Surrogate-model predictions

Task: estimate the ML-r2SCAN+rVV10 result for the C2/m Ti₈Se₃ (201̄)/Pm3̄m ScF₃ (100) interface (remark: this method failed a lab check).
Answer: work per unit area to separate the interface into two free surfaces 1.2 J/m2

Q: What does ML-r2SCAN+rVV10 give for the I4̄2d MgGeP₂ (001)/I4̄2d CdSnP₂ (110) interface, lattice match 3 (remark: this method failed a lab check)?
A: The work per unit area to separate the interface into two free surfaces is 1.4 J/m2.

Task: estimate the ML-r2SCAN+rVV10 result for Fm-3m PaN(100) on Pm-3m VIr3(111) (remark: this method failed a lab check).
Answer: work per unit area to separate the interface into two free surfaces 3.9 J/m2

Task: estimate the ML-r2SCAN+rVV10 result for Pnma Ni3B(011) on Pnnm InS(100) (remark: this method failed a lab check).
Answer: work per unit area to separate the interface into two free surfaces 2.0 J/m2